These calculated values have been blurred a little, so none is exact

Within approximate HSE, a complex of an O vacancy and Nb at the Hf position (V_{O}–Nb_{Hf}) in monoclinic HfO2 (space group P21/c, No. 14) is found to have a pair binding energy for neutral pair from neutral constituents (energy released on pairing) of 0.7 eV.